Surrogate-model predictions for real and hypothetical materials.

ML-r2SCAN and HSE06 run on BaY2Mo4O16 (No. 15) finished: infrared intensity IIR of the strongest IR-active phonon = 3019 km/mol
ML-r²SCAN run on NaTlO (No. 12) finished: infrared intensity IIR of the strongest IR-active phonon = 528 km/mol
ML-r²SCAN run on vaterite-type ErBO3 (No. 15) finished: infrared intensity IIR of the strongest IR-active phonon = 829 km/mol
ML-r2SCAN+U and HSE06 run on Sc6Fe3Cu3O16 (No. 14) finished: infrared intensity IIR of the strongest IR-active phonon = 3504 km/mol
ML-r2SCAN+rVV10 and r2SCAN run on NaTlB2Te2Se2 (No. 1) finished: infrared intensity IIR of the strongest IR-active phonon = 580 km/mol
ML-r2SCAN+U and HSE06 run on Li3FeAgO5 (No. 39) finished: infrared intensity IIR of the strongest IR-active phonon = 1406 km/mol
ML-r²SCAN run on Ba2Li3Ge2O4F9 (No. 14) finished: infrared intensity IIR of the strongest IR-active phonon = 646 km/mol
ML-r²SCAN run on LiPSeO5 (No. 2) finished: infrared intensity IIR of the strongest IR-active phonon = 1232 km/mol
ML-r²SCAN run on Ca2Mg(CO3)3 (No. 165) finished: infrared intensity IIR of the strongest IR-active phonon = 5673 km/mol
ML-r2SCAN and HSE06 run on NaSiBO4 (No. 173) finished: infrared intensity IIR of the strongest IR-active phonon = 1668 km/mol
ML-r2SCAN+U and HSE06 run on MgVP4O12 (No. 15) finished: infrared intensity IIR of the strongest IR-active phonon = 2008 km/mol
ML-r²SCAN run on Tb2Ag2Se3S (No. 109) finished: infrared intensity IIR of the strongest IR-active phonon = 691 km/mol
ML-r2SCAN+rVV10 and r2SCAN run on NaMgInSe3 (No. 8) finished: infrared intensity IIR of the strongest IR-active phonon = 208 km/mol
ML-r2SCAN+U and HSE06 run on Ni3Co4(PO4)6 (No. 2) finished: infrared intensity IIR of the strongest IR-active phonon = 5297 km/mol
ML-r2SCAN+rVV10 and r2SCAN run on Ca2SrSbAs (No. 36) finished: infrared intensity IIR of the strongest IR-active phonon = 303 km/mol
ML-r2SCAN+U and HSE06 run on NiNb2O6 (No. 2) finished: infrared intensity IIR of the strongest IR-active phonon = 1853 km/mol
ML-r2SCAN+U and HSE06 run on Cs3Zn2TeWO3F9 (Pnma) finished: infrared intensity IIR of the strongest IR-active phonon = 908 km/mol
ML-PBEsol+U run on BaTi2O5 (C2) finished: infrared intensity IIR of the strongest IR-active phonon = 1590 km/mol
ML-r²SCAN run on SrTeS4 (No. 60) finished: infrared intensity IIR of the strongest IR-active phonon = 282 km/mol
ML-r²SCAN run on Bi2Si4O11 (C2/c) finished: infrared intensity IIR of the strongest IR-active phonon = 2476 km/mol
ML-r²SCAN run on Ca2PdO4 (Pbam) finished: infrared intensity IIR of the strongest IR-active phonon = 1307 km/mol
ML-r2SCAN+rVV10 and HSE06 run on Ba3LiNb2Ge4N11 (No. 19) finished: infrared intensity IIR of the strongest IR-active phonon = 3700 km/mol
ML-r2SCAN+rVV10 and r2SCAN run on GeSeS (No. 12) finished: infrared intensity IIR of the strongest IR-active phonon = 371 km/mol
ML-r²SCAN run on Rb2Al2Si3S5O5 (No. 14) finished: infrared intensity IIR of the strongest IR-active phonon = 1530 km/mol